The numbers that follow are not calculations or measurements: all are machine-learned estimates of what the specified method would give. Some random noise has been added.

Within ML-predicted HSE06, the stepwise interstitial binding energy for an extra H atom between lattice sites attached to the dopant-decorated vacancy Sb4V in diamond-cubic Ge (Fd-3m) (remark: all defects neutral) comes to 1.1 eV.
With the ML-predicted HSE06 functional, the association energy (neutral pair from neutral constituents, energy cost of separating the pair) for a pair made of substitutional Ge and substitutional Au in Si works out to 0.1 eV.
Note on the dopant-decorated vacancy Te3AsV in diamond-cubic germanium (Fd-3m): total binding energy (neutral cluster relative to all its separate neutral parts, positive if bound) with ML-predicted HSE06 is 8.4 eV.
Modelling the C(Ge)-Pd(i) complex in diamond-cubic germanium with ML-predicted HSE06, one finds that the binding energy Eb (> 0 is attractive) for neutral pair from neutral constituents is about 0.5 eV.
The ML-predicted HSE06 functional places the binding energy (positive if they attract) (between neutral defects) for Mo on Ge's site next to W on Ge's site in diamond-cubic Ge (Fd-3m) at 1.32 eV.
With ML-predicted HSE06, the binding energy of the complex (positive = bound) for neutral pair from neutral constituents for Ca on Ge's site next to interstitial C in zinc-blende SiGe (F-43m, an ordered alloy) is 1.8 eV.
This section concerns Si-site Co next to Si-site Ca in zinc blende SiGe (ordered alloy structure), whose pair binding energy for neutral defects (energy cost of separating the pair) in ML-predicted HSE06 is 1.09 eV.
[ML-predicted HSE06] The pairing energy (positive means attraction) for neutral pair from neutral constituents for the (Li$_{\mathrm{Si}}$ + Al$_{\mathrm{Si}}$) complex in zinc-blende SiGe (atomically ordered alloy) is 0.18 eV.
The ML-predicted HSE06 pairing energy for neutral pair from neutral constituents (energy cost of separating the pair) for As_Si–Zn_i in diamond cubic Si (Fd-3m) is 0.11 eV.
The ML-predicted HSE06 data give the binding energy (positive if they attract) (between neutral defects) for a pair made of the Co interstitial and a Ca dopant on a Si site (Co_{i}–Ca_{Si}) in zinc-blende SiGe (alloy in an ordered configuration) as about 1.9 eV.
In the case of Mn_Si-Fe_Ge in zinc-blende SiGe (ordered alloy), the binding energy (positive if they attract) (between neutral defects) from ML-predicted HSE06 is 1.55 eV.
